Surrogate-model predictions for materials that may not exist (not first-principles results):

* tetragonal Cu2MgSiTe4 (I-42m, no. 121): ML-r²SCAN and r²SCAN+rVV10 total (electronic + ionic) dielectric constant 10.7
* Sr$_{5}$(AlO$_{3}$)$_{3}$Cl (C222$_{1}$): ML-r2SCAN total (electronic + ionic) dielectric constant 14.0
* Gd3TmO6 (Ia-3): ML-r²SCAN+rVV10, with HSE06's ε∞ total (electronic + ionic) dielectric constant 13.6
* CsKS (F-43m): ML-r2SCAN total (electronic + ionic) dielectric constant 7.2